Sc2Al10PtRh (space group P-4m2); ML-r²SCAN; modulus of rigidity 59 GPa